Estimates, from a fitted model

Columns: ML-estimated heat of formation [eV atom⁻¹]; ML-estimated characteristic Debye temperature [K]
Mo$_{3.3}$Pt$_{0.7}$ | -0.08, 360
InIS | -0.67, 150
NaBrO2F2 | -1.10, 250
PbBaN$_{3}$ | -0.02, 210
CeInCo4 | -0.22, 290
Y$_{2}$Co$_{3}$ | -0.22, 260
EuClSe | -2.24, 210
ZrBr4 | -1.58, 130
Ho$_{5}$Sb$_{3}$ | -1.10, 220
LaF2 (I4/mmm) | -3.90, 310
LuGe7 | -0.19, 310
Na$_{2}$ZrBr$_{6}$ | -1.76, 150
KNb2SbO8 | -2.43, 360
silicon monofluoride (SiF) | -1.78, 330
K(CuS)2 | -0.69, 260
TaPt | -0.65, 300
Mg2Al3 | -0.04, 430
BaNaN | -0.36, 220
KCl$_{0.07}$Br$_{0.93}$ | -2.05, 170
EuAs₂O₄ | -2.07, 260
Hg₁.₂HoPd₀.₈ | -0.72, 180
promethium sesquisulfide (Pm$_{2}$S$_{3}$) | -2.36, 310
FeZr | -0.19, 390
Li$_{2}$Se$_{4}$SnFe | -0.79, 220